All values below are estimates from a machine-learned model of what the named method would give, not calculations or measurements. Some random noise has been added.

Q: What is the ML-estimated HSE06 hybrid DFT binding energy (positive if they attract) (between neutral defects) for the Na-S pair (Na_Ge–Sᵢ) in zinc-blende SiGe (F-43m, #216, an ordered alloy)? A: 2.91 eV.
Evaluating the segregation energy per dopant atom for an interstitial Sc atom located at the Si(111)/Pd2Ge boundary (remark: an idealized interface) with ML-estimated r2SCAN meta-GGA gives about -1.90 eV.
ML-estimated r2SCAN meta-GGA predicts the best-site segregation energy for one Pt atom in an interstitial position at an interface site in the LaPd3/Si(001) stack (remark: an idealized interface) to be -2.4 eV.
Next is the (Cr_Zn + Sb_Zn) complex in zinc-blende ZnSe (F-43m, #216), where ML-estimated HSE06 hybrid DFT puts the E_b (positive if bound) for neutral pair from neutral constituents at about 1.01 eV.
